ML estimates for materials that may not exist (not first-principles results):

| formula | space group | system | theory | energy of formation [eV] |
|---|---|---|---|---|
| K2BaSiAg4TeSe7 | P21/c | neutral vacancy on the Ag sublattice, in the silver-rich limit | ML-r2SCAN+rVV10 | 0.44 |